# Machine-learning estimates for possibly hypothetical materials

ML-DFT-r2SCAN run on amorphous lanthanum zirconium oxynitride (La0.58Zr0.42O1.16N0.366) (remark: a learned potential made the glass) finished: static dielectric constant = 26.5
ML-r2SCAN+D4 run on Ca5Hg3Al (space group P-1, #2) finished: formation energy = -0.44 eV/atom
ML-r2SCAN+rVV10 run on CuGePSe (space group P-1, #2) finished: formation energy = -0.17 eV/atom
ML-r2SCAN+rVV10 run on amorphous Ta55La24Ti21 oxide (remark: a learned potential made the glass) finished: formation energy = -3.30 eV/atom
ML-r2SCAN+rVV10 run on Sr10ThGa6As14 (space group R-3m, #166) finished: electron effective mass = 0.28 m_e
an ML model of a learned potential run on amorphous Co59Ta41 oxynitride with 20% N finished: density = 5.81 g/cm³
ML-r2SCAN+rVV10 with HSE06 band edges run on Al3Sc (111) on a zinc blende-type BN (110) substrate finished: electron barrier = 2.70 eV
ML-DFT-r2SCAN run on RhAu2Al2 (space group I4/mmm, #139) finished: predicted band gap = 0.00 eV
ML-DFT-HSE06 run on Au2Ca2O5 (space group C2/m, #12), neutral missing O atom (V(O)), at the O-rich extreme finished: formation energy = 1.76 eV
ML-DFT-r2SCAN run on Ta4InSiC2 (space group P-6m2, #187) finished: bulk modulus = 207 GPa
ML-DFT-r2SCAN run on a-Si0.92Sc0.08Ox (remark: a learned potential made the glass) finished: static dielectric constant = 4.26
ML-DFT-r2SCAN run on Mn (space group I-43m, #217), dilute Ge impurity finished: heat of solution from its element = -0.69 eV
ML-DFT-r2SCAN run on Y5CuS4 (space group C2/m, #12) finished: plasma frequency = 2.70 eV
ML-DFT-r2SCAN run on YAlGa4 (space group P2_1/c, #14) finished: bulk modulus = 73 GPa
ML-DFT-r2SCAN run on NiPt2Ga3 (space group Cmmm, #65) finished: shear modulus = 42.6 GPa
ML-DFT-r2SCAN run on CaMg3Ti2Ge2O12 (space group C2/m, #12) finished: electron effective mass = 1.92 m_e
ML-r2SCAN+rVV10 run on VCoGa2 (space group Fm-3m) finished: bulk modulus = 154 GPa
ML-DFT-r2SCAN run on amorphous W0.81Sn0.19 alloy (remark: a learned potential made the glass) finished: density = 15.87 g/cm³
ML-r2SCAN+rVV10 run on Zr3C (space group Pnma, #62) finished: predicted band gap = 0.00 eV
ML-DFT-r2SCAN run on a-Si0.73Zr0.17Al0.1O1.95 (remark: a learned potential made the glass) finished: static dielectric constant = 5.54
ML-DFT-r2SCAN run on crystalline ZrAlN2 on amorphous SiO2 (remark: a learned potential made the glass) finished: unrelaxed work of separation = 1.93 J/m²
ML-DFT-r2SCAN run on amorphous Ti28H52N20 at 1.885 g/cm³ (remark: a learned potential made the glass) finished: static dielectric constant = 15.1
ML-DFT-r2SCAN run on TmGa2B4Mo3 (space group I-4, #82) finished: formation energy = -0.43 eV/atom
ML-DFT-r2SCAN run on Bi2Ge4O11 (space group P4_2/m, #84) (remark: without LO-TO splitting) finished: highest zone-center phonon = 911 cm-1